formula	space group	system	method	remark	result
BaPtH6	R-3m	H vacancy	ML-r2SCAN with HSE06 band edges	further charges may be stable	(0/-1) thermodynamic transition level above the valence band edge 3.18 eV
Pt(111) on KCl(001) (rock salt structure)	-	-	ML-r2SCAN+rVV10 with HSE06 band edges	-	Ec − EF at the interface 3.73 eV
Ba(110) bonded to Re-terminated rhenium diboride-structured ReB2(0001)	-	-	ML-r2SCAN+rVV10	this method failed a lab check	reversible work per unit area to separate the interface into two free surfaces 1.93 J m-2
Ca2LaNbO6	#146	substitutional praseodymium on the lanthanum site (Pr_La)	ML-r2SCAN with HSE06 band edges	further charges may be stable; 4f levels left out	(+1/0) thermodynamic transition level above the valence band edge 0.84 eV
K2Li4AsP	#25	-	ML-r²SCAN	-	high-frequency relative permittivity 5.20
Yb(OH)2Cl	#62	-	ML-r2SCAN+rVV10	-	hole effective mass mp* 2.51 m0
Ir	Fm-3m	dilute Pt solute	ML-r²SCAN	-	heat of solution with respect to the pure elemental solute 0.26 eV
cubic ZrO2(111)/monoclinic BaBiO3(20-1)	-	-	ML-r2SCAN+rVV10 with HSE06 band edges	-	valence band lineup (ZrO2 measured from BaBiO3) -2.93 eV
SeI2O6	#165	-	ML-HSE06	-	predicted energy gap 2.11 eV
LaY15Te15S12	#6	-	ML-r²SCAN	-	high-frequency relative permittivity 8.3
lorándite TlAsS2	-	-	ML-r2SCAN+rVV10	-	me* 0.61 m0
bilayer GaTiS	-	-	ML-r2SCAN+rVV10	this method failed a lab check	energy per unit area required to separate the layers 0.424 J m-2
In3FeMo2O12	#188	-	ML-HSE06	-	high-frequency relative permittivity 4.44
ZnIr2Au2 (001)	#139	-	ML-r²SCAN	-	r²SCAN adsorption energy of OOH 4.37 eV
non-crystalline gallium-antimony-selenium (12 at.% Ga, 32 at.% Sb and 56 at.% Se)	-	-	an ML model of a learned potential	-	density (d) 5.16 g/cm³
fcc Ni(110) deposited on cubic TiC(100)	-	-	ML-r2SCAN+rVV10	this method failed a lab check	work per unit area to separate the interface into two free surfaces 3.59 J m-2
Al(001) bonded to orthorhombic perovskite-structured LaScO3(010)	-	-	ML-r2SCAN+rVV10 with HSE06 band edges	-	Ec − EF at the interface 2.15 eV
Sc3InPo6 (110)	#36	-	ML-r²SCAN	-	E_vac − E_VBM 4.95 eV
γ-Sr2GeSe4(010)/cubic TiNiSn(110)	-	-	ML-r2SCAN+rVV10 with HSE06 band edges	-	valence band lineup (Sr2GeSe4 measured from TiNiSn) -1.60 eV
YbPtAu4	#63	-	ML-r²SCAN	-	heat of formation -0.49 eV/atom
Ga2AlP3	#148	-	ML-r2SCAN+rVV10	-	shear modulus 48.6 GPa
SrLaCr2SbO8	P-1	at 300 K	ML-r2SCAN+U	-	lattice thermal conductivity κ_pure of isotopically pure material 5.3 W m⁻¹ K⁻¹
non-crystalline Si0.81C0.19:H (58 at.% H, mass density 2.000 g cm⁻³)	-	-	ML-r²SCAN	a learned potential made the glass	ε(0) 8.4
interface of LaAl0.75Sc0.25O3 with BiGaO3, pseudomorphic on GdScO3(001)	-	-	an ML model of a dielectric-dependent hybrid + spin-orbit coupling	this method failed a lab check	conduction band lineup (BiGaO3 measured from LaAl0.75Sc0.25O3) -1.83 eV
FrYS2	#166	-	ML-r2SCAN+rVV10	-	predicted energy gap 2.45 eV
Y in Mo at 650 K	-	-	ML-r²SCAN	-	ΔG_seg at grain boundaries -1.43 eV
SrSe2O4(AsO4)2	#14	-	ML-DD-RSH-CAM with spin-orbit coupling	-	predicted energy gap 7.38 eV
Lu12RuTa3O28	#5	-	ML-r²SCAN	-	high-frequency relative permittivity 4.74
Pd8Ge2S	C2/m	(001) surface	ML-vdW-DF-cx	-	specific surface energy 1.25 J m-2
BaP5 (001)	#11	-	ML-r²SCAN	-	work function φ 3.05 eV
fcc Ac(100) contact to rhombohedral BaTiO3(11-20)	-	-	ML-r2SCAN+rVV10 with HSE06 band edges	this method failed a lab check	Ec − EF at the interface 0.31 eV
TaMn6CrSi3B4	P6/mmm	-	ML-r²SCAN	-	intraband plasma frequency 2.30 eV